These calculated values have been blurred a little, so none is exact.

Our approximate hybrid DFT (HSE06) estimate of the (0/−) acceptor level above the valence band for the S<sub>N</sub>–Ga<sub>Al</sub> complex in aluminum nitride is 5.1 eV.
The pairing energy for neutral defects (positive means attraction) for the O<sub>i</sub>–C<sub>i</sub> complex in silicon, according to approximate hybrid DFT (HSE06), is about 1.9 eV.
If approximate DFT (r2SCAN) is used for the La<sub>Zr</sub>–F<sub>O</sub> complex in m-zirconia, the resulting minimum energy found with respect to the nearest pair for charge 0 and defect–defect distance 4.31 Å is about 0.43 eV.
The relative energy (Ga site in the 2nd atomic layer of GaAs vs. main interface site) obtained with approximate DFT (r2SCAN) for Fe substituting for Al or Ga at the AlAs/GaAs(001) interface (1.56×10¹⁴ atoms/cm²) is -0.02 eV.
Next is the Sr<sub>Hf</sub>–Mg<sub>Hf</sub> complex in monoclinic hafnium oxide (P2<sub>1</sub>/c, monoclinic) (remark: Mg_Hf–Sr_Hf(-4) may not be converged), where approximate hybrid DFT (HSE06) puts the metastable (3−/4−) transition level below the conduction band at 3.3 eV.
The approximate r²SCAN with HSE06 band edges result for the E<sub>c</sub> − E<sub>F</sub> at the interface of CuZn on top of diamond(111) (remark: this method failed its lab check) is about 4.56 eV.
Note on In in place of Ge or Si at the interface of Si0.75Ge0.25 on Si(001) (0.84×10¹⁴ per cm²) (remark: the alloy is an ordered stand-in): energy to transfer the dopant from the Si<sub>0.75</sub>Ge<sub>0.25</sub> interior to the interface with approximate DFT (r2SCAN) is 0.04 eV.
The approximate hybrid DFT (HSE06) value of the (+/2−) transition level above the valence band for the V<sub>O</sub>–Zr<sub>La</sub> complex in A-lanthanum oxide is 5.47 eV.
Applied to Be in place of Ge or Si at the interface of Ge on Si(110) (1.59×10¹⁴ per cm²), approximate hybrid DFT (HSE06) gives the segregation energy from bulk Si as -1.21 eV.
In approximate hybrid DFT (HSE06), the pairing energy for Mg<sub>Ga</sub> (q = -1) + O<sub>As</sub> (q = +1) → (Mg<sub>Ga</sub>–O<sub>As</sub>) (q = 0) (positive means attraction) associated with the O<sub>As</sub>–Mg<sub>Ga</sub> complex in gallium arsenide is about 1.7 eV.
We report the approximate r²SCAN+rVV10 with HSE06 band edges E<sub>c</sub> − E<sub>F</sub> at the interface for Sn(100) (I4<sub>1</sub>/amd)/GeSb<sub>2</sub>Te<sub>4</sub>(0001) (R-3m) (remark: this method failed a lab check: a barrier's change between two metals on one substrate) as -0.40 eV.
Note on the H<sub>i</sub>–Li<sub>Zn</sub> complex in IGZO (P2/m, monoclinic, ordered alloy): (+/0) donor level above the valence band with approximate PBE0 is 0.2 eV.
According to approximate DFT (r2SCAN), the (0/−) acceptor level above the valence band for the La<sub>Al</sub>–Ca<sub>Al</sub> complex in α-alumina (R-3c, rhombohedral) equals 0.54 eV.
